Formula & Space group & Functional & K0 [GPa] \\
\hline
U3As4 & I-43d & ML-r2SCAN & 91 \\